ML estimates (not first-principles results).

[ML-r2SCAN with HSE06 band edges] RuSb/Ga2AsSb(110) interface (remark: this method failed a lab check): ΦBn = 0.20 eV
[ML-r2SCAN on a learned potential's paths] C40 TaGe2, diffusion of interstitial germanium, path: the easiest: Em = 0.27 eV
[ML-r2SCAN+rVV10 with HSE06 band edges] trigonal CaZn2As2(0001)/orthorhombic ScAlN2(010) [wurtzite (10-10)] heterostructure: valence band offset (film relative to the substrate) = 1.84 eV
[ML-DFT (r2SCAN)] amorphous SiO2/HfO2 stack with an oxide layer whose cations are 50% lanthanum and 50% thulium (remark: a learned potential made the glass; this method failed a lab check; the HfO2 is largely crystalline): threshold voltage shift = -0.456 V
[ML-DFT (r2SCAN)] tetragonal Ir4PtCu5(105) slab (space group P4/mmm, no. 123): surface energy per unit area = 1.94 J m-2
[an ML model of a dielectric-dependent hybrid with spin–orbit coupling] AgTaO3/SrZrO3 on SrZr0.75Hf0.25O3(001) (remark: this method failed a lab check): valence band offset (first layer relative to the second layer) = 1.04 eV
[ML-r2SCAN+rVV10 with HSE06 band edges] monolayer InSe on NiTe2 (remark: this method failed a lab check): ΦBn = 0.55 eV
[ML-DFT (r2SCAN)] tetragonal CaRuPdTl2 (space group I-4m2, no. 119): shear modulus μ = 20.3 GPa
[ML-DFT (r2SCAN)] Ca3Au gate electrode on a-Al2O3, with 7 O/nm² at the interface (remark: a learned potential made the glass; this method failed a lab check): EWF = 3.39 eV
[ML-DFT (r2SCAN)] tetragonal Al2Cd2CoSe4SO (space group I-42m, no. 121): hole effective mass = 2.25 m₀
[ML-r2SCAN+rVV10] cubic InP(110) with a tetragonal Sn(100) overlayer, fit 3 (remark: this method failed a lab check): work of separation per unit area = 0.72 J m-2
[ML-r2SCAN+U] orthorhombic UNb3O10 (space group Fddd, no. 70): electron effective mass m* = 1.24 m₀